Estimates for ideal, clean interfaces

formula & method & separation work [J/m^2] \\
\hline
orthorhombic Pd$_2$B (101)/trigonal Ni$_2$In$_3$ (10$\bar{1}$0) junction & estimated r2SCAN+rVV10 & 2.69 \\